Surrogate-model predictions

compound  space group  system  theory  result
3C-SiC  F-43m  B on Si's site next to Ga on C's site  ML-estimated hybrid DFT (HSE06)  Eb (positive = bound) for neutral defects 2.4 eV
HfO2  Pca21  Lu on Hf's site next to Y on Hf's site  estimated hybrid DFT (HSE06)  Eb (positive = bound) for Fermi level in the middle of the gap -0.16 eV